Estimates, from a fitted model

Columns: ML-estimated volume per atom V₀ [Å³ per atom]; ML-estimated thermal conductivity [W/(cm K)]
PdCSI2, 28.6 0.0145
V4P3, 13.35 0.079
Ba2LuRhO6, 14.38 0.0262
Dy2Pd6Ge3, 17.18 0.086
AsFeOY, 15.77 0.0398
GaSbTe, 29.4 0.0264
Sr3PrGdTe6, 34.3 0.0075
HoNaPrIn, 28.8 0.108